Estimated by a model fitted to DFT

4H-SiC, Co on the Si site paired with a Si vacancy carrying total charge +3 by ML-r2SCAN → hopping barrier for long-range diffusion 5.29 eV